Machine-learning estimates, not calculations

At the ML-predicted r2SCAN+rVV10 level, P-AuBr(001)/cubic SiC₂N₄(100) shows a work of separation W_sep of 0.3 J/m².